Task: estimate the ML-r2SCAN result for Pd2ReRh3 [P2/c].
Answer: intrinsic resistivity at 300 K 24 uOhm cm

Q: What does ML-r²SCAN+rVV10 with HSE06 band edges give for P4mm BaTiO3(110) with a P-4m2 InGaSb2(100) [zincblende (110)] overlayer?
A: The hole barrier from InGaSb2 into BaTiO3 is 3.2 eV.

Q: What does ML-r²SCAN+rVV10 give for the (010) surface of HfV2MoO10 [Pmn21]?
A: The surface formation energy is 0.6 J/m2.

Task: estimate the ML-r2SCAN result for an Y7Ga16AsN24(1 0 -1) slab [Pm].
Answer: surface formation energy 1.4 J/m2

Q: What does ML-r²SCAN+rVV10 with HSE06 band edges give for I4/mmm Th2N2Te(101) with a R-3m Sb2Te3(0001) overlayer?
A: The hole barrier from Sb2Te3 into Th2N2Te is -0.5 eV.

Task: estimate the ML-r²SCAN+rVV10 result for monolayer Bi2Se3 contacted by graphite.
Answer: unrelaxed interfacial cleavage energy 0.3 J/m2

Q: What does ML-HSE06+SOC give for In0.875Ga0.125P/Cd0.3125Mg0.6875S0.125Se0.875 on GaAs(001) (remark: this method failed a lab check)?
A: The hole barrier from In0.875Ga0.125P into Cd0.3125Mg0.6875S0.125Se0.875 is 1.0 eV.

Q: What does ML-r²SCAN+rVV10 give for amorphous In37Ga36Zn27 oxide (remark: a learned potential made the glass)?
A: The Young modulus is 104 GPa.

Task: estimate the ML-r2SCAN result for the (111) surface of YScGa2Cu2Pb2 [Pmma].
Answer: workfunction 3.9 eV

Q: What does ML-r2SCAN give for a Zr3C2(0 0 1) slab [C2/m]?
A: The workfunction is 3.3 eV.

Task: estimate the ML-PBEsol result for the (131) surface of Y2Mg6Zn7Ag5Rh2 [Cmcm].
Answer: workfunction 3.9 eV

Q: What does ML-r2SCAN give for LiCoBeSi [F-43m]?
A: The intrinsic resistivity at 300 K is 12 uOhm cm.